# A fitted model's guesses for real and hypothetical materials (not first-principles results)

* Sc2Ni2Sn [Immm]: ML-DFT (r2SCAN) predicted band gap 0.00 eV
* AcCu3Pd3Ru6 [P-42m]: ML-r²SCAN+rVV10 predicted band gap 0.00 eV
* Sr2Ni4TiP3 [P4mm]: ML-DFT (r2SCAN) predicted band gap 0.00 eV
* Y9Er3In4O24 [P2_1]: ML-r²SCAN+rVV10 (remark: 4f levels left out) predicted band gap 3.72 eV